Surrogate-model predictions

Calculations on Pm-3m ZrIr3(110) on P4/mmm TiAl(101) with surrogate r2SCAN+rVV10 yield a W_sep of 5.27 J/m^2.
Calculations on ThNiSn (110) [F4̄3m] on top of K₂Se (110) [Fm3̄m] with surrogate r2SCAN+rVV10 yield a W_sep of 0.9 J/m^2.
Calculations on Pm-3m LaB6(111) on P-3m1 HfSe2(0001) with surrogate r2SCAN+rVV10 (remark: this method failed a lab check: work of separation) yield a W_sep of 0.45 J/m^2.
Calculations on YGe₃ (001) [Cmcm] on top of LaMg₂ (111) [Fd3̄m] with surrogate r2SCAN+rVV10 yield a W_sep of 2.21 J/m^2.
With surrogate r2SCAN+rVV10, we obtain for NbTe₂ (101̄) [C2/m] on top of SrGa₄ (103) [I4/mmm] a W_sep of 0.6 J/m^2.
Calculations on ZnSnF₆ (011̄2) [R3̄] on top of RbTmS₂ (101̄4) [R3̄m] with surrogate r2SCAN+rVV10 yield a W_sep of 0.62 J/m^2.
With surrogate r2SCAN+rVV10, we obtain for In (001) [I4/mmm] on top of TaON (100) [P2₁/c] (remark: this method failed a lab check: work of separation) a W_sep of 0.73 J/m^2.
With surrogate r2SCAN+rVV10, we obtain for CoCr₂O₄ (110) [Fd3̄m] on top of Sr₃SiO (100) [Pnma] a W_sep of 2.4 J/m^2.
Calculations on P6222 CrSi2(10-10) on R-3m RbSmO2(10-14) with surrogate r2SCAN+rVV10 yield a W_sep of 1.52 J/m^2.
With surrogate r2SCAN+rVV10, we obtain for ThIr₅ (101̄0) [P6/mmm] on top of MgAg (100) [Pm3̄m] a W_sep of 3.68 J/m^2.
Calculations on I-42d CuGaSe2(110) on Cmcm Sr2Ta2O7(010) with surrogate r2SCAN+rVV10 yield a W_sep of 0.73 J/m^2.
With surrogate r2SCAN+rVV10, we obtain for Pt₂Si (101) [I4/mmm] on top of Ru (101̄0) [P6₃/mmc] a W_sep of 3.65 J/m^2.
Calculations on Co₂FeSi (110) [Fm3̄m] on top of LiPb (101̄1) [R3̄m] with surrogate r2SCAN+rVV10 yield a W_sep of 1.87 J/m^2.
Calculations on CuS₂ (100) [Pa3̄] on top of Ni₃Sn₄ (001) [C2/m] with surrogate r2SCAN+rVV10 yield a W_sep of 1.25 J/m^2.
With surrogate r2SCAN+rVV10, we obtain for MoC (112̄0) [P6̄m2] on top of WB₂ (101̄2) [P6₃/mmc] a W_sep of 3.54 J/m^2.
With surrogate r2SCAN+rVV10, we obtain for Fm-3m Cu(100) on R-3m CaCN2(01-12) (remark: this method failed a lab check: work of separation) a W_sep of 0.86 J/m^2.
Calculations on VN (100) [Fm3̄m] on top of As₂Te₃ (100) [C2/m] with surrogate r2SCAN+rVV10 (remark: this method failed a lab check: work of separation) yield a W_sep of 0.45 J/m^2.
Calculations on NdGaO₃ (100) [Pnma] on top of GdScO₃ (100) [Pnma] with surrogate r2SCAN+rVV10 yield a W_sep of 3.21 J/m^2.
Calculations on Pm-3m BaNbO3(100) on F-43m NiMnSb(100) with surrogate r2SCAN+rVV10 yield a W_sep of 2.67 J/m^2.
Calculations on P63/mmc Ti3AlC2(0001) on P21/c Ca3WO6(010) with surrogate r2SCAN+rVV10 (remark: this method failed a lab check: work of separation) yield a W_sep of 2.99 J/m^2.
With surrogate r2SCAN+rVV10, we obtain for Pd (110) [Fm3̄m] on top of K₂Pt (110) [Fm3̄m] (remark: this method failed a lab check: work of separation) a W_sep of 1.77 J/m^2.
With surrogate r2SCAN+rVV10, we obtain for La (0001) [P6₃/mmc] on top of CuAlSe₂ (110) [I4̄2d] (remark: this method failed a lab check: work of separation) a W_sep of 1.65 J/m^2.
With surrogate r2SCAN+rVV10, we obtain for RbTbS₂ (101̄4) [R3̄m] on top of TbVO₄ (100) [I4₁/amd] a W_sep of 0.62 J/m^2.
With surrogate r2SCAN+rVV10, we obtain for LiAlGe (110) [F4̄3m] on top of CuInSe₂ (103) [I4̄2d] a W_sep of 1.2 J/m^2.
With surrogate r2SCAN+rVV10, we obtain for CuInTe₂ (110) [I4̄2d] on top of YF₃ (010) [Pnma] a W_sep of 0.33 J/m^2.
Calculations on Mo (110) [Im3̄m] on top of Li₂PdO₂ (001) [Immm] with surrogate r2SCAN+rVV10 (remark: this method failed a lab check: work of separation) yield a W_sep of 1.54 J/m^2.
Calculations on Au(001) on BaWO4(101) (scheelite structure) with surrogate r2SCAN+rVV10 (remark: this method failed a lab check: a work of adhesion's change between two substrates) yield a W_sep of 0.5 J/m^2.
With surrogate r2SCAN+rVV10, we obtain for Co (110) [Fm3̄m] on top of SnO (001) [P4/nmm] (remark: this method failed a lab check: work of separation) a W_sep of 1.47 J/m^2.
Calculations on Ta₂C (0001) [P3̄m1] on top of TiB₂ (101̄1) [P6/mmm] with surrogate r2SCAN+rVV10 yield a W_sep of 5.01 J/m^2.
With surrogate r2SCAN+rVV10, we obtain for IrSi (011) [Pnma] on top of IrGe (001) [Pnma] a W_sep of 3.68 J/m^2.
Calculations on Pm-3m SrMg(110) on P3121 B2O3(01-11) with surrogate r2SCAN+rVV10 (remark: this method failed a lab check: work of separation) yield a W_sep of 0.67 J/m^2.
Calculations on Hf₂Si (101) [I4/mcm] on top of Re (101̄0) [P6₃/mmc] with surrogate r2SCAN+rVV10 yield a W_sep of 4.39 J/m^2.